Surrogate-model predictions for possibly hypothetical materials (not simulated directly):

We ran ML-r²SCAN on Sr3Ti on amorphous ZrO2 (remark: a learned potential made the glass; this method failed a lab check) and found that its effective work function is 3.55 eV.
When a PdV/ZrO2 stack is calculated with ML-r²SCAN (remark: a learned potential made the glass; this method failed a lab check), the effective work function is 4.20 eV.
We ran ML-r²SCAN on Zn on amorphous HfSiO4 with 2 O/nm² between them (remark: a learned potential made the glass; this method failed a lab check) and found that its effective work function is 4.62 eV.
When a largely disordered SrZr/HfO2 stack is calculated with ML-r²SCAN (remark: a learned potential made the glass; this method failed a lab check), the effective work function is 3.29 eV.
We ran ML-r²SCAN on MgTi on amorphous Al2O3 with 4.5 O/nm² between them (remark: a learned potential made the glass; this method failed a lab check) and found that its effective work function is 3.38 eV.
When a NbSb/HfO2 stack is calculated with ML-r²SCAN (remark: a learned potential made the glass; this method failed a lab check), the effective work function is 4.43 eV.
When largely disordered Zn3Ca on amorphous HfO2 with 7 O/nm² between them is calculated with ML-r²SCAN (remark: a learned potential made the glass; this method failed a lab check), the effective work function is 3.79 eV.
When a TcZr/ZrO2 stack, with 4.5 interfacial O atoms per nm² is calculated with ML-r²SCAN (remark: a learned potential made the glass; this method failed a lab check), the effective work function is 3.75 eV.
When a crystalline NbTaN2/HfO2 stack is calculated with ML-r²SCAN (remark: a learned potential made the glass; this method failed a lab check), the effective work function is 4.49 eV.
When ZrSi on amorphous ZrO2 is calculated with ML-r²SCAN (remark: a learned potential made the glass; this method failed a lab check), the effective work function is 3.76 eV.
We ran ML-r²SCAN on a Ta3In/ZrO2 stack (remark: a learned potential made the glass; this method failed a lab check) and found that its effective work function is 3.98 eV.
We ran ML-r²SCAN on a crystalline MoWC2/HfSiO4 stack, with 2 interfacial O atoms per nm² (remark: a learned potential made the glass; this method failed a lab check) and found that its effective work function is 5.16 eV.
When a Nb3Pb/HfO2 stack is calculated with ML-r²SCAN (remark: a learned potential made the glass; this method failed a lab check), the effective work function is 4.01 eV.
When an Ag3Mo/Al2O3 stack is calculated with ML-r²SCAN (remark: a learned potential made the glass; this method failed a lab check), the effective work function is 4.10 eV.
When a largely disordered MoTl/HfSiO4 stack is calculated with ML-r²SCAN (remark: a learned potential made the glass; this method failed a lab check), the effective work function is 4.14 eV.
We ran ML-r²SCAN on a Lu3Tl/ZrO2 stack (remark: a learned potential made the glass; this method failed a lab check) and found that its effective work function is 3.57 eV.
We ran ML-r²SCAN on a crystalline Ru3Ta/HfO2 stack, with 4.5 interfacial O atoms per nm² (remark: a learned potential made the glass; this method failed a lab check) and found that its effective work function is 4.50 eV.
When a BeMo/HfO2 stack is calculated with ML-r²SCAN (remark: a learned potential made the glass; this method failed a lab check), the effective work function is 3.77 eV.
We ran ML-r²SCAN on largely disordered Hf3Ru on amorphous ZrO2 (remark: a learned potential made the glass; this method failed a lab check) and found that its effective work function is 3.61 eV.
We ran ML-r²SCAN on a crystalline IrPtC2/Al2O3 stack (remark: a learned potential made the glass; this method failed a lab check) and found that its effective work function is 4.81 eV.
When a crystalline NbTi/HfO2 stack, with 7 interfacial O atoms per nm² is calculated with ML-r²SCAN (remark: a learned potential made the glass; this method failed a lab check), the effective work function is 3.75 eV.
We ran ML-r²SCAN on a Pb3Ca/Al2O3 stack, with 2 interfacial O atoms per nm² (remark: a learned potential made the glass; this method failed a lab check) and found that its effective work function is 3.99 eV.
When a Pt3Ag/HfO2 stack is calculated with ML-r²SCAN (remark: a learned potential made the glass; this method failed a lab check), the effective work function is 4.72 eV.
When a crystalline Mo3ZrN4/SiO2 stack is calculated with ML-r²SCAN (remark: a learned potential made the glass; this method failed a lab check), the effective work function is 3.50 eV.
We ran ML-r²SCAN on a crystalline Ta3HfC4/HfO2 stack, with 7 interfacial O atoms per nm² (remark: a learned potential made the glass; this method failed a lab check) and found that its effective work function is 3.86 eV.
We ran ML-r²SCAN on Ru3Ti on amorphous Al2O3 (remark: a learned potential made the glass; this method failed a lab check) and found that its effective work function is 4.33 eV.
We ran ML-r²SCAN on a Be3Hf/HfO2 stack (remark: a learned potential made the glass; this method failed a lab check) and found that its effective work function is 3.57 eV.
When a crystalline Hf3MoC4/ZrO2 stack, with 4.5 interfacial O atoms per nm² is calculated with ML-r²SCAN (remark: a learned potential made the glass; this method failed a lab check), the effective work function is 3.63 eV.
When a crystalline W3Ir/ZrO2 stack, with 7 interfacial O atoms per nm² is calculated with ML-r²SCAN (remark: a learned potential made the glass; this method failed a lab check), the effective work function is 4.68 eV.
We ran ML-r²SCAN on a MoTi/Al2O3 stack (remark: a learned potential made the glass; this method failed a lab check) and found that its effective work function is 3.83 eV.
When a crystalline Zr3CrN4/Al2O3 stack, with 2 interfacial O atoms per nm² is calculated with ML-r²SCAN (remark: a learned potential made the glass; this method failed a lab check), the effective work function is 3.97 eV.
When a Ni3Ir/HfO2 stack is calculated with ML-r²SCAN (remark: a learned potential made the glass; this method failed a lab check), the effective work function is 4.38 eV.